# A fitted model's guesses for materials that may not exist

CeCo(PO4)2 [C2/m, #12], at 300 K
functional: ML-r2SCAN+U
lattice thermal conductivity: 3.9 W/(m·K)